{"compound": "NdHg (110) deposited on GdGaO3 (001)", "method": "ML-r²SCAN+rVV10 with HSE06 band edges", "remark": "this method failed a lab check; 4f levels left out", "n-SBH [eV]": 1.9}
{"compound": "cubic Al8As7N", "space_group": "F-43m", "system": "neutral vacant As site, As-rich", "method": "ML-r2SCAN", "defect formation energy [eV]": 3.2}
{"compound": "C2/m NbTe2(20-1) on Pnma BaI2(100)", "method": "ML-r²SCAN+rVV10 with HSE06 band edges", "remark": "this method failed a lab check", "n-SBH [eV]": 2.1}
{"compound": "orthorhombic Ni9InSb2", "space_group": "Cmcm", "method": "ML-r2SCAN", "αV/3 at room temperature [×10⁻⁶ K⁻¹]": 13}